Machine-learning estimates for possibly hypothetical materials (not simulated directly):

ML-r²SCAN with spin–orbit coupling predicts that C6H5NO4Se (space group Pc) has a conduction spin splitting of 0 meV.

ML-r2SCAN meta-GGA gives NaAgF₆ (space group R3̄) a hole Frohlich coupling of 6.

ML-r²SCAN+rVV10 gives Sr3Ag2Pt4 (space group C2/m) a cohesive energy with spin-orbit coupling of 4.3 eV/atom.

ML-r²SCAN+rVV10 gives HgSc₂Se₄ (space group Fd3̄m) an elastic constant (C12) of 58 GPa.

ML-r2SCAN meta-GGA gives VCoB2 (space group Pmc21) an elastic constant (C44) of 211 GPa.

ML-r²SCAN+U predicts that Na₂LiTaF₆ (space group R3) has a density of 4.6 g/cm³.

ML-r²SCAN+rVV10 and r²SCAN predicts that Hg₃BeS₄ (space group I4̄2m) has a strongest infrared line of 434 cm-1.

ML-r2SCAN meta-GGA predicts that Ba₂LuH₃O₂ (space group Cccm) has a reflectance below the gap of 0.11.

ML-r²SCAN+rVV10 shifted to the HSE06 gap gives Si20H34As2BeO10 (space group P-1) a Abbe number of 22.

ML-r²SCAN+rVV10 shifted to the HSE06 gap gives Rb₂Li₂SSe (space group P4mm) a birefringence at long wavelengths of 0.016.

ML-r²SCAN+rVV10 and r²SCAN predicts that Ba₂LaInSe₅ (space group Cmc2₁) has a largest clamped film e31f of 0.27 C/m².

ML-r2SCAN meta-GGA predicts that BaPr14VPb7S38 (space group F-43m) (remark: 4f moments left out) has a net magnetic moment of 0.02 μB/atom.

ML-r2SCAN meta-GGA predicts that Y₃MgIr₃Zn₂ (space group Amm2) has an elastic constant (C11) of 161 GPa.

ML-r2SCAN meta-GGA predicts that a neutral carbon vacancy (VC) in Th₂CAu (space group P6₃/mmc) (C-rich growth conditions) has a unrelaxed formation energy of 2.4 eV.

ML-r²SCAN+rVV10 predicts that P-6m2 WN(0001) on R-3m RbLaS2(10-14), fit 4 has a shortest distance across of 2.4 Å.

ML-r2SCAN meta-GGA predicts that Ca₂₄Mg₇HgO₃₂ (space group Fmmm) has a r2SCAN gap without the coupling of 2.7 eV.